crystal, space group, system, method, remark, result
Ga2S3, #9, "P substitutional on S, in the growth that favours it most", ML-r2SCAN with HSE06 band edges, further charges may be stable, midgap formation energy 0.73 eV
Nb2CeCaO8, #5, -, ML-r2SCAN meta-GGA, -, B0 134 GPa
Si3P4, I-42m, "interstitial H, in the growth that favours it most", ML-r2SCAN with HSE06 band edges, further charges may be stable, midgap formation energy 1.05 eV
melt-quenched amorphous Si0.71Ba0.1Mg0.1Sr0.09O1.041N0.446, -, -, ML-r2SCAN+rVV10, a learned potential made the glass, ΔE_form -2.46 eV per atom